Crystal & Space group & Case & Functional & Remark & Result \\
\hline
zirconium carbide contact to zinc oxide (10$\bar{1}$0) & - & - & ML-r2SCAN with HSE06 band edges & this method failed a lab check & Schottky barrier to the conduction band -0.13 eV \\
amorphous As32In22Te22Se24 & - & - & ML-r2SCAN+rVV10 & a learned potential made the glass & E$_{form}$ -0.19 eV/atom \\
YPt$_{2}$(110)/strontium molybdate (001) stack & - & - & ML-r2SCAN+rVV10 & this method failed a lab check & interface separation energy 1.41 J m⁻² \\
hexagonal Sc$_{2}$Te$_{2}$S & P6$_{3}$/mmc & neutral vacant S site, S-rich limit & ML-r²SCAN & - & defect formation energy 4.70 eV \\
Fe3Ni & P4/mmm & (110) surface & ML-r²SCAN & - & workfunction 4.77 eV \\
Fe-Co-Nb metallic glass (41 at.% Co and 7 at.% Nb, balance Fe) & - & - & ML-r²SCAN & a learned potential made the glass & E$_{form}$ 0.08 eV/atom \\
monoclinic BaY$_{2}$SnSe$_{6}$ & C2/m & (1 0 0) slab, from the bulk band edges & ML-r2SCAN+rVV10 & - & ionization energy 4.79 eV \\
orthorhombic Ag$_{2}$SnTe$_{3}$ & Cmc2$_{1}$ & - & ML-r2SCAN+rVV10 & - & predicted bandgap energy 0.15 eV \\